{"compound": "Fe1 Mo7 N29 Zn21", "space_group": "Pmn21", "system": "at a temperature of 300 K", "method": "ML-r2SCAN meta-GGA", "lattice thermal conductivity κl in the absence of isotopic disorder [W/(m K)]": 26.5}
{"compound": "I-4m2 KGa3(110) on C2/m NbSb2(20-1)", "method": "ML-r2SCAN+rVV10", "remark": "this method failed a lab check", "work of separation per unit area [J/m2]": 1.24}
{"compound": "YOF(0001) covered by Ca(111)", "method": "ML-r2SCAN+rVV10", "remark": "this method failed a lab check", "interface separation energy [J/m2]": 0.48}
{"compound": "SrZrO3/KNbO3 heterojunction, strained to SrTiO3 (001)", "method": "an ML model of a dielectric-dependent hybrid + spin-orbit coupling", "remark": "this method failed a lab check", "conduction band step from SrZrO3 to KNbO3 [eV]": -2.63}
{"compound": "AlTe in bilayer form", "method": "ML-r2SCAN+rVV10", "remark": "this method failed a lab check", "separation energy per unit area [J/m2]": 0.215}
{"compound": "Ba2TaN3", "space_group": "C2/m", "system": "Ba vacancy, in the growth that favours it most", "method": "ML-r2SCAN with HSE06 band edges", "remark": "further charges may be stable", "defect formation enthalpy with the Fermi energy at midgap [eV]": 2.62}
{"compound": "monolayer GaS on PdTe2", "method": "ML-r2SCAN+rVV10 with HSE06 band edges", "remark": "this method failed a lab check", "n-type SBH [eV]": 1.12}
{"compound": "trigonal PtS2(0001)/tetragonal SnO2(100) interface", "method": "ML-r2SCAN+rVV10 with HSE06 band edges", "valence band step from SnO2 to PtS2 [eV]": 2.83}
{"compound": "amorphous Sb64Y36 oxynitride with 15% N", "method": "ML-HSE06 hybrid DFT", "remark": "a learned potential made the glass", "predicted bandgap with tail states [eV]": 3.23}
{"compound": "As4 B1 In2 P1 Ta8", "space_group": "Cmmm", "method": "ML-r2SCAN meta-GGA", "enthalpy of formation [eV/atom]": -0.52}
{"compound": "Ce1 K2 Sc2 Se6", "space_group": "C2/m", "method": "ML-r2SCAN+rVV10", "hole effective mass mp* [mₑ]": 1.15}
{"compound": "Ca1 Rh1 Si2", "space_group": "Cmcm", "system": "Rh–Si antisite pair, charge: 0", "method": "ML-r2SCAN meta-GGA", "E_f (close antisite pair) [eV]": 0.97}
{"compound": "Ga–Ge amorphous alloy (77 at.% Ga and 23 at.% Ge)", "method": "ML-r2SCAN+D3", "remark": "a learned potential made the glass", "formation energy per atom (ΔEf) [eV/atom]": -0.45}
{"compound": "Ag2 Br2 Hg1 Te1", "space_group": "Cmc21", "system": "(010) surface plane", "method": "ML-r2SCAN meta-GGA", "ionisation energy [eV]": 6.01}
{"compound": "As6 O45 P9 Sc5", "space_group": "P21", "method": "ML-r2SCAN meta-GGA", "bulk modulus K [GPa]": 60}
{"compound": "phosphorus (P)", "space_group": "P-1", "system": "C_P defect, at the allowed chemical potentials that minimize its formation energy", "method": "ML-r2SCAN+rVV10 with HSE06 band edges", "remark": "further charges may be stable", "defect formation enthalpy with the Fermi energy at midgap [eV]": 1.73}
{"compound": "Ac2 Fe2 O7 Sr1", "space_group": "I4mm", "method": "ML-r2SCAN+U and HSE06", "electronic dielectric constant": 4.73}
{"compound": "Bi1 Ga1 Se3", "space_group": "Cc", "method": "ML-r2SCAN+rVV10", "hole effective mass mp* [mₑ]": 1.03}
{"compound": "Au3 K3 Rb3 Rh6 Sn4", "space_group": "P3m1", "system": "neutral Va_K defect, μ_K at the K-rich limit", "method": "ML-r2SCAN meta-GGA", "E_form [eV]": 1.21}
{"compound": "Ho14 Nb2 S3 Se29 Yb7", "space_group": "Cmmm", "method": "ML-HSE06 hybrid DFT", "remark": "4f levels left out", "predicted bandgap energy [eV]": 0.88}
{"compound": "P42/mnm SnO2(101) on F-43m BAs(110)", "method": "ML-r2SCAN+rVV10", "remark": "this method failed a lab check", "work of separation per unit area [J/m2]": 2.35}
{"compound": "Ti3RuMg2", "space_group": "Cmcm", "system": "neutral Ru vacancy, Ru-rich", "method": "ML-r2SCAN meta-GGA", "E_form [eV]": 3.32}
{"compound": "Rb2GeP2", "space_group": "Ibam", "method": "ML-DD-r2SCANH", "predicted bandgap energy [eV]": 2.40}
{"compound": "Ta2B(101) covered by Ni(001)", "method": "ML-r2SCAN+rVV10", "remark": "this method failed a lab check", "interface separation energy [J/m2]": 5.07}
{"compound": "Be1 Ga1 P3 Si1", "space_group": "Pccn", "system": "(110) surface plane, from the bulk band edges", "method": "ML-r2SCAN+rVV10", "ionisation energy [eV]": 5.51}
{"compound": "Mn2Ga5/CdS(10-10) stack", "method": "ML-r2SCAN meta-GGA", "γ_int [J/m2]": 1.09}
{"compound": "Ag5 F32 Tl8 Zr1", "space_group": "I-42m", "method": "ML-r2SCAN meta-GGA", "bulk modulus K [GPa]": 82}
{"compound": "Hf3 Mg1 Ni4", "space_group": "R-3m", "system": "(0001) surface plane", "method": "ML-RPBE", "O adsorption energy (RPBE) [eV]": -1.81}
{"compound": "CoMoPoO6", "space_group": "P21212", "system": "neutral O vacancy, O-rich", "method": "ML-r2SCAN+U", "E_form [eV]": 3.14}
{"compound": "Al1 O6 Sm3", "space_group": "R-3", "system": "(10-14) surface plane", "method": "ML-r2SCAN meta-GGA", "γ_surf [J/m2]": 1.18}
{"compound": "Cr4 Mg1 O10", "space_group": "Pmm2", "system": "neutral Va_O defect, μ_O at the O-rich limit", "method": "ML-r2SCAN+U", "E_form [eV]": 1.79}
{"compound": "Ba1 Ge1 K1 Rb1 Te4", "space_group": "C2/c", "method": "ML-r2SCAN+rVV10", "modulus of elasticity in shear [GPa]": 7.4}